Predictions of a model fitted to DFT for materials that may not exist (not calculations)

ML-r2SCAN+rVV10 with HSE06 band edges predicts that the Y(0001)/single-layer ZrS2 junction (remark: this method failed a lab check) has an Ec − EF at the interface of 0.44 eV.
ML-r2SCAN+rVV10 with HSE06 band edges gives the Ti(0001)/single-layer SnO junction (remark: this method failed a lab check) an Ec − EF at the interface of 1.63 eV.